Estimates, from a fitted model

Te1.9Ir0.97O0.1 | ML-estimated elastic constant C12 | 120 GPa